* La2TlAs2 (space group C2/m, no. 12): ML-DFT (r2SCAN) resistivity–mean free path product (ρλ) 53.8 ×10⁻¹⁶ Ω m²
* YNiTl4 (space group Pmma, no. 51): ML-DFT (r2SCAN) resistivity–mean free path product (ρλ) 21.1 ×10⁻¹⁶ Ω m²
* La9Y3Co4Ag4 (space group P4/mmm): ML-DFT (r2SCAN) resistivity–mean free path product (ρλ) 28.1 ×10⁻¹⁶ Ω m²
* Rh15IrAs8 (space group P-42m, no. 111): ML-DFT (r2SCAN) resistivity–mean free path product (ρλ) 18.8 ×10⁻¹⁶ Ω m²
* Mg24Cu3Ir4Ru2 (space group Pc): ML-DFT (r2SCAN) resistivity–mean free path product (ρλ) 24.3 ×10⁻¹⁶ Ω m²
* Mg2RuAl6 (space group P-3m1, no. 164): ML-DFT (r2SCAN) resistivity–mean free path product (ρλ) 17.6 ×10⁻¹⁶ Ω m²
* Ta3TiC2Sb2 (space group P3m1): ML-DFT (r2SCAN) resistivity–mean free path product (ρλ) 14.0 ×10⁻¹⁶ Ω m²
* BaMn3Al2Pd9Au12 (space group Cm, no. 8): ML-DFT (r2SCAN) resistivity–mean free path product (ρλ) 21.8 ×10⁻¹⁶ Ω m²
* Na3SbV2Se6 (space group C2/m, no. 12): ML-DFT (r2SCAN) resistivity–mean free path product (ρλ) 248 ×10⁻¹⁶ Ω m²
* Nb2Ni9Ge (space group P4/mmm): ML-DFT (r2SCAN) resistivity–mean free path product (ρλ) 20.4 ×10⁻¹⁶ Ω m²
* CoRh3Ni2 (space group C2/m): ML-DFT (r2SCAN) resistivity–mean free path product (ρλ) 7.5 ×10⁻¹⁶ Ω m²
* CaMg6Ag6 (space group Immm): ML-DFT (r2SCAN) resistivity–mean free path product (ρλ) 13.0 ×10⁻¹⁶ Ω m²
* Sc6AlRh5 (space group Cmmm, no. 65): ML-DFT (r2SCAN) resistivity–mean free path product (ρλ) 19.6 ×10⁻¹⁶ Ω m²
* Sr3Sc3CuSe2 (space group P4/nbm): ML-DFT (r2SCAN) resistivity–mean free path product (ρλ) 36.5 ×10⁻¹⁶ Ω m²
* Y3Zr3IrPdCu (space group P-6, no. 174): ML-DFT (r2SCAN) resistivity–mean free path product (ρλ) 18.9 ×10⁻¹⁶ Ω m²
* La2PdMg8 (space group P4/mmm, no. 123): ML-DFT (r2SCAN) resistivity–mean free path product (ρλ) 20.7 ×10⁻¹⁶ Ω m²
* Rb2Pt3Si (space group R-3m, no. 166): ML-DFT (r2SCAN) resistivity–mean free path product (ρλ) 21.5 ×10⁻¹⁶ Ω m²
* MnCuAuZn (space group F-43m, no. 216): ML-DFT (r2SCAN) resistivity–mean free path product (ρλ) 8.7 ×10⁻¹⁶ Ω m²
* Y12Mg23Cu23Sb2 (space group P-1, no. 2): ML-DFT (r2SCAN) resistivity–mean free path product (ρλ) 20.8 ×10⁻¹⁶ Ω m²
* Zr2Nb13MoAu3 (space group Fm-3m, no. 225): ML-DFT (r2SCAN) resistivity–mean free path product (ρλ) 13.9 ×10⁻¹⁶ Ω m²
* CaTa2Br11 (space group Ibam, no. 72): ML-DFT (r2SCAN) resistivity–mean free path product (ρλ) 253 ×10⁻¹⁶ Ω m²
* Ti2NbAl6Ga12Pt3 (space group P-4m2, no. 115): ML-DFT (r2SCAN) resistivity–mean free path product (ρλ) 25.1 ×10⁻¹⁶ Ω m²
* La2Rh2Mn3 (space group C2/m, no. 12): ML-DFT (r2SCAN) resistivity–mean free path product (ρλ) 26.3 ×10⁻¹⁶ Ω m²
* Cu3Fe5 (space group Im-3m): ML-DFT (r2SCAN) resistivity–mean free path product (ρλ) 7.9 ×10⁻¹⁶ Ω m²
* FeNi4Zn5 (space group P4/mmm, no. 123): ML-DFT (r2SCAN) resistivity–mean free path product (ρλ) 12.0 ×10⁻¹⁶ Ω m²
* pyrochlore iridate Lu2Ir2O7: ML-DFT (r2SCAN) resistivity–mean free path product (ρλ) 45.3 ×10⁻¹⁶ Ω m²
* SrSn5 (space group Immm, no. 71): ML-DFT (r2SCAN) resistivity–mean free path product (ρλ) 14.7 ×10⁻¹⁶ Ω m²
* Ba2In2Ga (space group C2/c, no. 15): ML-DFT (r2SCAN) resistivity–mean free path product (ρλ) 38.0 ×10⁻¹⁶ Ω m²
* YZr2Cu4Si4 (space group Immm, no. 71): ML-DFT (r2SCAN) resistivity–mean free path product (ρλ) 21.3 ×10⁻¹⁶ Ω m²
* LaHoGa8Ni2 (space group P2/m, no. 10): ML-DFT (r2SCAN) resistivity–mean free path product (ρλ) 17.4 ×10⁻¹⁶ Ω m²
* Ca2Au2Sb (space group Immm, no. 71): ML-DFT (r2SCAN) resistivity–mean free path product (ρλ) 18.8 ×10⁻¹⁶ Ω m²
* Ni3MnAs2 (space group Ibam): ML-DFT (r2SCAN) resistivity–mean free path product (ρλ) 19.1 ×10⁻¹⁶ Ω m²